# Predictions of a model fitted to DFT for materials that may not exist

ML-r2SCAN run on Ni2Ge on SiGe(001) finished: interfacial energy = 0.7 J/m2